Estimated by a model fitted to DFT

β-Ga2O3 [C2/m], nearest-neighbour configuration of an extra Co atom between lattice sites and Ti substituting for Ga / ML-estimated HSE06 (remark: shallow levels aren't counted) / ε(+3/+2) − E_V 2.06 eV
HfSiO4 [I4_1/amd], vanadium in an interstitial position neighboring a substitutional F impurity at the O site / ML-estimated HSE06 (remark: shallow levels aren't counted) / (+1/+2) double donor level above the valence band 4.37 eV
polar orthorhombic HfO2, vacancy on the Hf sublattice and interstitial Mn side by side / ML-HSE06 (remark: shallow levels aren't counted) / (-5/-7) level measured from the valence band maximum 6.07 eV
monoclinic ZrO2 [P21/c], one Ga atom in place of a host Zr atom adjacent to Cu at an interstitial site / ML-HSE06 (remark: shallow levels aren't counted) / position of the -2/-3 level above the VBM 5.19 eV
bulk hexagonal BN, extra, interstitial cobalt atom beside niobium at a boron site / ML-predicted HSE06 (remark: shallow levels aren't counted) / energy of the +3/+2 transition above the valence band top 0.92 eV
α-quartz SiO2, complex of As on the Si site and a Cu interstitial / estimated HSE06 (remark: shallow levels aren't counted) / ε(+2/+1) above the valence band maximum 2.25 eV
3C-SiC, interstitial Cr paired with Ag on the C sublattice at nearest-neighbour distance / surrogate HSE06 (remark: shallow levels aren't counted) / energy of the +2/+1 transition above the valence band top 0.49 eV
Si, interstitial Li atom neighboring an interstitial vanadium atom / ML-hybrid DFT (HSE06) (remark: shallow levels aren't counted) / transition level above valence band (+2/+1) 0.53 eV
bulk 2H-MoS2, Mg_Mo substitutional defect and the Ga_Mo substitutional defect side by side / ML-HSE06 (remark: shallow levels aren't counted) / -2/-3 thermodynamic level (from VBM) 1.09 eV
HfZrO4 [Pc], Ge_Zr substitutional defect directly beside Li occupying one Hf site, an ordered alloy / ML-estimated HSE06 (remark: shallow levels aren't counted) / +1/0 charge-state transition energy above the VBM 0.78 eV
hexagonal La2O3 [P-3m1], defect pair of interstitial vanadium and F replacing O / ML-HSE06 (remark: shallow levels aren't counted) / (2+/3+) triple donor level above the valence band 3.13 eV
wurtzite ZnO [P63mc], silicon on the zinc site paired with a Cr_i interstitial / estimated HSE06 (remark: shallow levels aren't counted) / transition level above valence band (+2/+1) 2.44 eV
α-Al2O3, carbon replacing an aluminum atom next to phosphorus on the aluminum site / ML-predicted HSE06 (remark: shallow levels aren't counted) / energy of the -1/-3 transition above the valence band top 5.9 eV